Values estimated by a neural network for possibly hypothetical materials:

ML-HSE run on Sr3Al2P4 (C2/c), S_P (remark: further charges may be stable) finished: transition level above valence band (+1/0) = 1.94 eV
ML-HSE run on Li4NbTlO6 (R-3m), Fe_Nb (remark: further charges may be stable) finished: transition level above valence band (+1/0) = 0.40 eV
ML-DD-RSH-CAM run on In2AsP (P-4m2), H_i (remark: further charges may be stable) finished: transition level above valence band (+1/0) = 0.94 eV
ML-r²SCAN with HSE06 band edges run on scandium disilicate (C2/m), P_Si (remark: further charges may be stable) finished: transition level above valence band (+1/0) = 5.49 eV